| Formula | Functional | Remark | Dielectric constant κ (static) |
|---|---|---|---|
| amorphous antimony-tellurium-sulfur (44 at.% Sb, 14 at.% Te and 42 at.% S) | ML-DFT (r2SCAN) | a learned potential made the glass | 29.8 |
| amorphous (Te₀.₆₂Ti₀.₃₈)O₂ | ML-DFT (r2SCAN) | a learned potential made the glass | 24.2 |
| amorphous In-Al-Sn-O (cation ratio In:Al:Sn = 44:41:15) | ML-DFT (r2SCAN) | a learned potential made the glass | 12.9 |
| amorphous Si₂₉.₆Ti₄.₈O₅₉N₆.₆ | ML-DFT (r2SCAN) | a learned potential made the glass | 5.19 |
| amorphous Co92Si8 oxide | ML-DFT (r2SCAN) | a learned potential made the glass | 12.6 |
| amorphous Si₀.₃B₀.₄₇₅C₀.₂₂₅:H (20 at.% H, density 1.914 g/cm³) | ML-DFT (r2SCAN) | a learned potential made the glass | 11.2 |
| amorphous arsenic-selenium-sulfur (15 at.% As, 79 at.% Se and 6 at.% S) | ML-DFT (r2SCAN) | a learned potential made the glass | 8.9 |
| amorphous bismuth-arsenic-selenium (28 at.% Bi, 9 at.% As and 63 at.% Se) | ML-DFT (r2SCAN) | a learned potential made the glass | 22.9 |
| amorphous Si₀.₅₅₃C₀.₂₁₁N₀.₂₃₇:H (24 at.% H, density 2.713 g/cm³) | ML-DFT (r2SCAN) | a learned potential made the glass | 10.2 |
| amorphous Sr-Si-Sn-O (cation ratio Sr:Si:Sn = 60:31:9) | ML-DFT (r2SCAN) | a learned potential made the glass | 11.1 |
| amorphous Si87W9Zn4 oxide | ML-DFT (r2SCAN) | a learned potential made the glass | 4.36 |
| amorphous germanium-arsenic-tellurium (42 at.% Ge, 17 at.% As and 41 at.% Te) | ML-DFT (r2SCAN) | a learned potential made the glass | 26.3 |
| amorphous Hf92Zr8 oxynitride with 46% N | ML-DFT (r2SCAN) | a learned potential made the glass | 25.2 |
| amorphous indium-tellurium-selenium (12 at.% In, 45 at.% Te and 43 at.% Se) | ML-DFT (r2SCAN) | a learned potential made the glass | 26.8 |
| amorphous Hf81Si19 oxynitride with 37% N | ML-DFT (r2SCAN) | a learned potential made the glass | 19.6 |
| amorphous Si-K-P-Na-O (cation ratio Si:K:P:Na = 56:25:14:5) | ML-DFT (r2SCAN) | a learned potential made the glass | 5.30 |